Estimates for ideal, clean interfaces

Q: What does ML-r²SCAN+rVV10 give for a film of TiIr3(111) on CuCl(110) (remark: this method failed a lab check: work of separation)?
A: The work of separation is 1.68 J/m².

Task: estimate the ML-r²SCAN+rVV10 result for a film of AlP(110) on CsH(110).
Answer: work of separation 0.82 J/m²

Q: What does ML-r²SCAN+rVV10 give for P-6m2 MoP(10-11) on Pnma Nb2C(100)?
A: The work of separation is 3.8 J/m².

Task: estimate the ML-r²SCAN+rVV10 result for I41/amd YSi2(001) on Pbam Bi2Al4O9(100) (remark: this method failed a lab check: work of separation).
Answer: work of separation 0.32 J/m²

Task: estimate the ML-r²SCAN+rVV10 result for a film of Nb3Pt(111) on Ag2GeS3(100) (remark: this method failed a lab check: work of separation).
Answer: work of separation 2.97 J/m²

Q: What does ML-r²SCAN+rVV10 give for a film of Nb(110) on PbF2(111) (remark: this method failed a lab check: work of separation)?
A: The work of separation is 1.6 J/m².

Task: estimate the ML-r²SCAN+rVV10 result for a film of NbAs(001) on NbPd3(101).
Answer: work of separation 4.76 J/m²

Task: estimate the ML-r²SCAN+rVV10 result for a film of TaGe2(10-11) on PbBr2(001) (remark: this method failed a lab check: work of separation).
Answer: work of separation 0.73 J/m²

Task: estimate the ML-r²SCAN+rVV10 result for a film of YAg(111) on Mo3B2(100).
Answer: work of separation 3.2 J/m²

Q: What does ML-r²SCAN+rVV10 give for a film of tetragonal MoO2(101) on RbTmS2(10-14) (remark: this method failed a lab check: work of separation)?
A: The work of separation is 1.01 J/m².

Task: estimate the ML-r²SCAN+rVV10 result for a film of YMg(100) on WC(10-10).
Answer: work of separation 3.79 J/m²

Q: What does ML-r²SCAN+rVV10 give for a film of Zr5Si3(10-10) on CoB(210)?
A: The work of separation is 4.04 J/m².

Q: What does ML-r²SCAN+rVV10 give for a film of InTaO4(010) on Ca2Sn(100)?
A: The work of separation is 1.68 J/m².

Q: What does ML-r²SCAN+rVV10 give for a film of TbHg(100) on Ba3TiS5(001) (remark: this method failed a lab check: work of separation)?
A: The work of separation is 1.37 J/m².

Task: estimate the ML-r²SCAN+rVV10 result for P6/mmm YGa2(10-11) on Pmc21 InGaN2(010) [wurtzite (10-10)] (remark: this method failed a lab check: work of separation).
Answer: work of separation 2.04 J/m²

Task: estimate the ML-r²SCAN+rVV10 result for P-421m AgYTe2(001) on Fd-3m Lu2Ti2O7(100).
Answer: work of separation 1.07 J/m²

Task: estimate the ML-r²SCAN+rVV10 result for a film of TiSi2(010) [Cmcm] on ZrW2(110).
Answer: work of separation 4.72 J/m²

Task: estimate the ML-r²SCAN+rVV10 result for a film of TaN(10-10) [P-62m] on MgCN2(11-20) (remark: this method failed a lab check: work of separation).
Answer: work of separation 2.47 J/m²

Q: What does ML-r²SCAN+rVV10 give for Re(0001) on C-terminated antiperovskite-type Ti3AlC(001) (remark: this method has passed no lab check, and failed one on pairs that react)?
A: The work of separation is 4.52 J/m².

Q: What does ML-r²SCAN+rVV10 give for a film of RuAl(110) on SrAgP(10-10) (remark: this method failed a lab check: work of separation)?
A: The work of separation is 1.68 J/m².

Task: estimate the ML-r²SCAN+rVV10 result for Pm-3n V3Ge(111) on P63/mmc Hf2S(10-10).
Answer: work of separation 3.25 J/m²

Q: What does ML-r²SCAN+rVV10 give for a film of Mo5Ge3(110) on ScAl3(111)?
A: The work of separation is 3.08 J/m².

Task: estimate the ML-r²SCAN+rVV10 result for a film of Nb5Ge3(110) on Sn(110).
Answer: work of separation 2.62 J/m²

Q: What does ML-r²SCAN+rVV10 give for a film of V3Sn(110) on V(110)?
A: The work of separation is 5.16 J/m².

Q: What does ML-r²SCAN+rVV10 give for K(110) on rutile-type SnO2(110) (remark: this method failed a lab check: a work of adhesion's change between two substrates)?
A: The work of separation is 1.47 J/m².

Q: What does ML-r²SCAN+rVV10 give for P6/mmm YSi2(11-20) on I4/mmm Ba2HfS4(110) (remark: this method failed a lab check: work of separation)?
A: The work of separation is 0.66 J/m².

Task: estimate the ML-r²SCAN+rVV10 result for a film of LaAsTe(001) on OsP2(010).
Answer: work of separation 1.12 J/m²

Task: estimate the ML-r²SCAN+rVV10 result for a film of Ag(111) on NaMgAs(101) (remark: this method failed a lab check: work of separation).
Answer: work of separation 0.87 J/m²

Q: What does ML-r²SCAN+rVV10 give for P63/mmc Zr(0001) on P212121 BaSiO3(001) (remark: this method failed a lab check: work of separation)?
A: The work of separation is 1.31 J/m².

Task: estimate the ML-r²SCAN+rVV10 result for I41/amd Mo2N(100) on P63/mmc YSF(10-10) (remark: this method failed a lab check: work of separation).
Answer: work of separation 0.94 J/m²

Task: estimate the ML-r²SCAN+rVV10 result for P213 PdGa(100) on Fm-3m Co(111).
Answer: work of separation 3.17 J/m²

Task: estimate the ML-r²SCAN+rVV10 result for P63/mmc TiSe(10-10) on P-3m1 Ho2O2Se(01-11) (remark: this method failed a lab check: work of separation).
Answer: work of separation 0.78 J/m²